Predictions of a model fitted to DFT for known or invented materials (not simulated directly)

compound & space group & system & method & remark & result \\
\hline
MgS (magnesium sulphide) & Fm$\bar{3}$m & Li on the Mg site & an ML model of the study of a defect (r2SCAN, against HSE06's band edges, with one trapped carrier's self-interaction removed) & further charges may be stable & defect's formation energy in mid-gap, under the growth that favours it -0.45 eV \\
La$_3$Cu$_3$Bi$_4$ & I$\bar{4}$3d & Er on the La site, in the growth that favours it most & ML-r2SCAN+rVV10 with HSE06 band edges & further charges may be stable & formation energy with Fermi level in mid gap 0.23 eV \\
Ni$_2$In/zinc oxide (10$\bar{1}$0) metal-semiconductor junction & - & - & ML-r2SCAN with HSE06 band edges & this method failed a lab check & electron barrier 0.07 eV \\
crystalline BeAl/hafnium silicate gate stack, with 4.5 O/nm² at the interface & - & - & ML-DFT (r2SCAN) & a learned potential made the glass & unrelaxed work of separation 2.11 J/m² \\
NbRh$_6$Ag$_5$ & Cmmm & (100) face & ML-RPBE & - & adsorption energy of H by RPBE -0.33 eV \\
Ag & Fm-3m & dilute Ti solute & ML-DFT (r2SCAN) & - & heat of solution from its element 0.60 eV \\
ZrPt$_3$/aluminum nitride (10$\bar{1}$0) metal-semiconductor junction & - & - & ML-r2SCAN with HSE06 band edges & this method failed a lab check & electron barrier 2.98 eV \\
amorphous As46Y29Al25 oxide & - & - & ML-hybrid DFT (HSE06) & a learned potential made the glass & predicted gap with tail states 4.94 eV \\
Er2MgSe4 & Fd-3m & In on Er's site & ML-DD-RSH-CAM & further charges may be stable; 4f levels left out & transition level above valence band (+1/0) 0.37 eV \\
Sc4TaC4 & C2/m & Sc and Ta on each other's sites, charge: 0 & ML-DFT (r2SCAN) & - & energy to exchange two nearby atoms 0.04 eV \\
In0.3125Al0.6875P/GaAs0.125P0.875 on GaAs(001) & - & - & ML-HSE06+SOC & this method failed a lab check & electron barrier from the first layer into the second 0.08 eV \\
crystalline LuTiN$_2$/hafnium oxide gate stack, with 7 O/nm² at the interface & - & - & ML-DFT (r2SCAN) & a learned potential made the glass; this method failed a lab check & effective work function 3.93 eV \\
KCaPH$_4$ & P1 & - & ML-DFT (r2SCAN) & - & static permittivity 7.9 \\
In$_{0.75}$Al$_{0.25}$As$_{0.5}$P$_{0.5}$/InAlP (In content 87.5%) interface on a (110) InP substrate & - & - & ML-HSE06+SOC & this method failed a lab check & hole barrier from the first layer into the second 0.17 eV \\
Hf2N2S & P-3m1 & (0001) surface, from the bulk band edges & ML-hybrid DFT (HSE06) & - & ionization energy 6.73 eV \\
LiMoTeO$_6$ & P$\bar{3}$1c & - & ML-DFT (r2SCAN) & without LO-TO splitting & top optical phonon 755 cm-1 \\
amorphous Si33Mg31In23Ga13 oxide & - & - & ML-r2SCAN+rVV10 & a learned potential made the glass & density 4.09 g/cm³ \\
Zr$_2$Pt$_2$SnSi & Pm & P on the Si site & ML-DD-RSH-CAM & further charges may be stable & transition level above valence band (+1/0) 1.28 eV \\
ditantalum silicide (101)/germanium selenide (100) & - & - & ML-r2SCAN+rVV10 with HSE06 band edges & this method failed a lab check & electron barrier 0.47 eV \\
a-GeSbTeSe (atomic ratio Ge:Sb:Te:Se = 42:25:11:22) & - & - & an ML model of a learned potential & - & density 5.24 g/cm³ \\
Na$_6$ZnS$_4$ & P6$_3$mc & (10$\bar{1}$0) face & ML-RPBE & - & adsorption energy of H by RPBE 0.97 eV \\
platinum(001) coating on Ti-ended 211 MAX-structured Ti$_2$GaC(0001) & - & - & ML-r2SCAN+rVV10 & this method failed a lab check & work of separation 6.39 J/m² \\
CaTe$_2$O$_5$ & Pbcn & - & ML-DFT (r2SCAN) & without LO-TO splitting & top optical phonon 823 cm-1 \\
Ca6Ni4B18Mo3Os3Pt3 & P4mm & - & ML-hybrid DFT (HSE06) & - & predicted band gap 0.00 eV \\
Al$_4$In$_3$Ga$_3$Sb$_{10}$ & C222$_1$ & - & ML-r2SCAN+rVV10 & - & hole mass 0.34 m_e \\
W3CoB2 & Fmm2 & - & ML-DFT (r2SCAN) & - & plasma frequency 3.58 eV \\
CrSnNbO$_6$ & P4$_2$nm & - & ML-DFT (r2SCAN) & - & bulk modulus 221 GPa \\
AuSc$_{31}$Se$_{32}$O$_{16}$ & C2/m & (100) face & ML-DFT (r2SCAN) & - & surface energy 0.56 J/m2 \\
InAlN (In content 12.5%)/zinc oxide interface on a (10$\bar{1}$0) AlN substrate & - & - & ML-HSE06+SOC & this method failed a lab check & electron barrier from the first layer into the second -0.94 eV \\
amorphous Fe27Co56B17 & - & - & ML-DFT (r2SCAN) & a learned potential made the glass; the modulus is about 15% above a fully relaxed glass's & Young's modulus 172 GPa \\
monolayer WSi2N4 on Ag(110) & - & - & ML-r2SCAN+rVV10 with HSE06 band edges & this method failed a lab check & electron barrier 0.50 eV \\
AlGeAsO$_6$ & P4$_2$nm & - & ML-DFT (r2SCAN) & - & bulk modulus 251 GPa \\